Surrogate-model predictions

At the estimated r²SCAN+rVV10 level, a film of hexagonal SrPd5 (10-10) on hexagonal LaZn5 (11-21) shows an interfacial work of separation of 3.79 J/m². At the estimated r²SCAN+rVV10 level, a film of cubic HfN (100) on orthorhombic Sb2S3 (100) (remark: this method failed a lab check: work of separation) shows an interfacial work of separation of 1.47 J/m².